{"compound": "Cd5Au2Ca", "space_group": "Immm", "system": "neutral Au vacancy (V(Au)), Au-rich chemical potentials", "method": "ML-r2SCAN", "formation energy [eV]": 1.0}
{"compound": "V2InFeO8", "space_group": "Pnnm", "system": "neutral O vacancy (Vac(O)), O-rich chemical potentials", "method": "ML-r²SCAN+U", "formation energy [eV]": 3.9}
{"compound": "LaRhSi", "space_group": "Pnma", "system": "neutral Rh vacancy, Rh-rich", "method": "ML-r2SCAN", "formation energy [eV]": 2.4}
{"compound": "LaAgGa", "space_group": "C2/m", "system": "neutral La vacancy, La-rich", "method": "ML-r2SCAN", "formation energy [eV]": 3.0}